Surrogate-model predictions

{"formula": "c-BN", "case": "S–Ba defect pair (SN–BaB)", "xc": "ML-predicted HSE", "pairing energy for Ba_B^{•} + S_N^{•} ⇌ (Ba_B-S_N)^{••} (positive if bound) [eV]": 0.07}
{"formula": "InP", "sg": "#216", "case": "Pt diffusing interstitially, zinc-blende, q=+2", "xc": "estimated r²SCAN", "migration barrier [eV]": 1.05}
{"formula": "Al2O3", "sg": "#167", "case": "vacancy-assisted diffusion of substitutional Ta on Al sites, corundum, q=-1", "xc": "ML-HSE", "migration barrier [eV]": 2.72}
{"formula": "β-Ga2O3", "case": "vacancy–Ca defect pair (VO–CaGa)", "xc": "ML-predicted HSE", "remark": "shallow levels aren't counted", "transition level (+/−) above Ev [eV]": 3.27}
{"formula": "4H-SiC", "case": "Si–In defect pair (SiC–InSi)", "xc": "surrogate HSE", "remark": "shallow levels aren't counted", "donor level (+/0) above Ev [eV]": 0.78}
{"formula": "A-type La2O3", "case": "Zr–Be defect pair (ZrLa–BeLa)", "xc": "ML-HSE", "remark": "shallow levels aren't counted", "transition level (0/2−) above Ev [eV]": 4.82}
{"formula": "polar orthorhombic HfO2", "sg": "#29", "case": "Sr–In defect pair (SrHf–InHf)", "xc": "surrogate HSE", "remark": "shallow levels aren't counted", "donor level (+/0) above Ev [eV]": 0.56}
{"formula": "monoclinic ZrO2", "sg": "#14", "case": "Se–Cu defect pair (SeO–CuZr)", "xc": "ML-HSE", "remark": "shallow levels aren't counted", "transition level (4+/3+) below Ec [eV]": 4.72}
{"formula": "LiTaO3", "sg": "#161", "case": "B diffusing interstitially, rhombohedral, q=-1", "xc": "ML-r²SCAN", "migration barrier [eV]": 1.34}
{"formula": "2H-MoS2", "sg": "#194", "case": "Te–P defect pair (TeS–PS)", "xc": "ML-HSE", "pairing energy for EF at the CBM (positive if bound) [eV]": 0}
{"formula": "rutile SnO2", "case": "W–La defect pair (WSn–LaSn)", "xc": "estimated HSE", "remark": "shallow levels aren't counted", "donor level (+/0) above Ev [eV]": 2.72}
{"formula": "wurtzite ZnO", "case": "Re–F defect pair (ReZn–FO)", "xc": "estimated HSE", "pairing energy for F_O^{•} + Re_Zn^{•} ⇌ (F_O-Re_Zn)^{••} (positive if bound) [eV]": -0.73}
{"formula": "bixbyite In2O3", "sg": "Ia-3", "case": "Ca on In's site next to Mo on In's site", "xc": "ML-estimated HSE", "remark": "shallow levels aren't counted", "double donor level (2+/+) above Ev [eV]": 2.02}
{"formula": "WSe2", "sg": "#194", "case": "Br diffusing interstitially, bulk 2H, q=+1", "xc": "ML-predicted r²SCAN", "migration barrier [eV]": 0.96}
{"formula": "zinc-blende GaSb", "case": "Zr–Si defect pair (ZrGa–SiSb)", "xc": "ML-estimated HSE", "pairing energy for EF at the VBM (positive if bound) [eV]": 0.36}
{"formula": "alpha-quartz GeO2", "case": "Li–Fe defect pair (LiGe–FeGe)", "xc": "surrogate HSE", "remark": "shallow levels aren't counted", "triple acceptor level (2−/3−) above Ev [eV]": 3.82}
{"formula": "CuAu-I ordered In0.5Ga0.5As", "sg": "#115", "case": "As–Sn defect pair (As_i–Sn_Ga), long-range-ordered alloy", "xc": "ML-HSE", "pairing energy for EF at midgap (positive if bound) [eV]": -0.38}
{"formula": "ZnS", "sg": "#216", "case": "vacancy-assisted diffusion of substitutional Si on S sites, zinc-blende, q=0", "xc": "ML-predicted HSE", "migration barrier [eV]": 2.05}
{"formula": "α-quartz SiO2", "case": "Zr–Be defect pair (ZrSi–BeSi)", "xc": "estimated HSE", "pairing energy for Be_Si^{×} + Zr_Si^{×} ⇌ (Be_Si-Zr_Si)^{×} (positive if bound) [eV]": 1.2}
{"formula": "wurtzite GaN", "sg": "#186", "case": "Li–Ba defect pair (LiGa–BaGa)", "xc": "ML-HSE", "pairing energy for Ba_Ga^{×} + Li_Ga′ ⇌ (Ba_Ga-Li_Ga)′ (positive if bound) [eV]": 1.35}
{"formula": "wurtzite AlN", "sg": "#186", "case": "Lu–Be defect pair (LuAl–BeAl)", "xc": "ML-HSE", "remark": "shallow levels aren't counted", "acceptor level (0/−) above Ev [eV]": 1.11}
{"formula": "C", "sg": "Fd-3m", "case": "interstitial H next to interstitial N", "xc": "surrogate HSE", "pairing energy for H_i^{•} + N_i^{×} ⇌ (H_i-N_i)^{•} (positive if bound) [eV]": 2.8}
{"formula": "AlAs", "sg": "#216", "case": "vacancy-assisted diffusion of substitutional P on Al sites, zinc-blende, q=-1", "xc": "ML-predicted r²SCAN", "migration barrier [eV]": 2.71}
{"formula": "zinc-blende GaAs", "sg": "#216", "case": "C–Ta defect pair (C_i–Ta_Ga)", "xc": "ML-predicted HSE", "remark": "shallow levels aren't counted", "acceptor level (0/−) below Ec [eV]": 0.15}
{"formula": "tetragonal SrTiO3", "case": "In–As defect pair (InSr–AsO)", "xc": "estimated HSE", "pairing energy for As_O^{•••••} + In_Sr^{•} ⇌ (As_O-In_Sr)^{••••••} (positive if bound) [eV]": 0.45}
{"formula": "beta-Si3N4", "case": "Ti–Li defect pair (TiSi–LiSi)", "xc": "ML-HSE", "pairing energy for Li_Si^{×} + Ti_Si^{×} ⇌ (Li_Si-Ti_Si)^{×} (positive if bound) [eV]": 0.45}
{"formula": "ZnTe", "sg": "#216", "case": "vacancy-assisted diffusion of substitutional Si on Zn sites, zinc-blende, q=-2", "xc": "estimated r²SCAN", "migration barrier [eV]": 1.56}
{"formula": "cubic GaP", "case": "Li–Be defect pair (LiGa–BeGa)", "xc": "surrogate HSE", "pairing energy for Be_Ga′ + Li_Ga′ ⇌ (Be_Ga-Li_Ga)′′ (positive if bound) [eV]": -0.14}
{"formula": "HfSiO4", "sg": "#141", "case": "Ti–Sr defect pair (TiHf–SrSi)", "xc": "surrogate HSE", "pairing energy for Sr_Si^{×} + Ti_Hf^{×} ⇌ (Sr_Si-Ti_Hf)^{×} (positive if bound) [eV]": 1.16}
{"formula": "c-Si", "case": "Co–Sb defect pair (Co_i–Sb_Si)", "xc": "ML-predicted HSE", "pairing energy for Sb_Si^{•} + Co_i^{•} ⇌ (Sb_Si-Co_i)^{••} (positive if bound) [eV]": -0.46}
{"formula": "ZnSe", "sg": "#216", "case": "vacancy-assisted diffusion of substitutional S on Se sites, zinc-blende, q=0", "xc": "surrogate HSE", "migration barrier [eV]": 2.26}
{"formula": "ordered Hf0.5Zr0.5O2", "sg": "#7", "case": "P–K defect pair (PZr–KHf), long-range-ordered alloy", "xc": "ML-estimated HSE", "pairing energy for K_Hf′ + P_Zr^{•} ⇌ (K_Hf-P_Zr)^{×} (positive if bound) [eV]": 1.62}